Estimated by a model fitted to DFT

| Formula | Method | Remark | Interfacial work of separation [J m-2] |
|---|---|---|---|
| Pm-3m BaNbO3(100) on Fm-3m ThP(100) | ML-r2SCAN+rVV10 | - | 2.36 |
| LiGa(111) with a LaRh₂(110) overlayer | ML-r2SCAN+rVV10 | - | 2.27 |
| Cmcm Pd3Te2(021) on P-6m2 TaN(10-11) | ML-r2SCAN+rVV10 | - | 3.44 |
| ZnO(101̄0) with an AlGaN₂(100) [wurtzite (11-20)] overlayer | ML-r2SCAN+rVV10 | - | 2.13 |
| P63/mmc NiAs(10-10) on P63/mmc Ti2AlC(0001) | ML-r2SCAN+rVV10 | - | 3.6 |
| Mg₃Sb₂(0001) with a TaP(001) overlayer | ML-r2SCAN+rVV10 | this method failed a lab check: work of separation | 2.5 |
| AlSb(110) with a CsH(110) overlayer | ML-r2SCAN+rVV10 | - | 1.17 |
| In(001) with a NiB(110) overlayer | ML-r2SCAN+rVV10 | - | 2.21 |
| PtSn(101̄0) with a Sr(101̄1) overlayer | ML-r2SCAN+rVV10 | - | 1.99 |
| ZrSi₂(010) with a Pt(100) overlayer | ML-r2SCAN+rVV10 | - | 5.31 |
| ThNiSn(110) with a SrTiO₃(110) overlayer | ML-r2SCAN+rVV10 | - | 1.76 |
| PbClF(001) with a SrO(100) overlayer | ML-r2SCAN+rVV10 | - | 0.33 |
| P6/mmm SrPd5(0001) on P6/mmm CoSn(0001) | ML-r2SCAN+rVV10 | - | 3.77 |
| P4/nmm HfSiS(001) on Fm-3m Cu(110) | ML-r2SCAN+rVV10 | - | 1.36 |
| Fm-3m YH2(111) on P4/mbm Hf3Si2(110) | ML-r2SCAN+rVV10 | - | 2.39 |
| Fm-3m CaTe(100) on Fm-3m MgSe(100) | ML-r2SCAN+rVV10 | - | 0.32 |
| Im-3m Mo(111) on I-4 Ni3P(110) | ML-r2SCAN+rVV10 | - | 3.98 |
| SrTiO₃(110) with a Nb(100) overlayer | ML-r2SCAN+rVV10 | this method failed a lab check: work of separation | 2.35 |
| Os(0001) on top of ZrO₂(210) (polar orthorhombic hafnia structure) | ML-r2SCAN+rVV10 | this method failed a lab check: a work of adhesion's change between two substrates | 1.93 |
| Rh₂O₃(100) with a K(110) overlayer | ML-r2SCAN+rVV10 | this method failed a lab check: work of separation | 1.17 |
| CuGaSe₂(110) with a SrNbO₃(010) overlayer | ML-r2SCAN+rVV10 | this method failed a lab check: work of separation | 1.19 |
| Pbcn Mo2C(010) on P63/mmc Pt2B(0001) | ML-r2SCAN+rVV10 | - | 4.07 |
| SiC(110) (F4̄3m) with a PdAs₂(100) overlayer | ML-r2SCAN+rVV10 | this method failed a lab check: work of separation | 2.29 |
| R-3m RbLaSe2(10-14) on F-43m AlP(110) | ML-r2SCAN+rVV10 | - | 0.46 |
| Pnma ZrGe(010) on R-3m KDyS2(0001) | ML-r2SCAN+rVV10 | this method failed a lab check: work of separation | 0.67 |
| WB₂(0001) with an YGa₂(101̄1) overlayer | ML-r2SCAN+rVV10 | - | 3.64 |
| Fm-3m Rh(110) on P63/mmc Ru(0001) | ML-r2SCAN+rVV10 | - | 4.71 |
| SrAgP(101̄2) with a VTc(111) overlayer | ML-r2SCAN+rVV10 | this method failed a lab check: work of separation | 2.41 |
| Cmcm YGe(001) on Fm-3m Ac(100) | ML-r2SCAN+rVV10 | - | 1.59 |
| LaRh(010) with a NiSi₂(111) overlayer | ML-r2SCAN+rVV10 | - | 2.3 |
| F-43m Li2AgSb(100) on P42/ncm AuI(001) | ML-r2SCAN+rVV10 | - | 0.47 |
| SnO₂(100) with a Rb₂O(110) overlayer | ML-r2SCAN+rVV10 | - | 0.97 |